These calculated values have been blurred a little, so none is exact

## ferroelectric orthorhombic HfO2, substitutional Mg impurity at the Hf site complexed with a substitutional Y impurity at the Hf site
approximate HSE06 results
transition level above valence band (-1/-3): 1.43 eV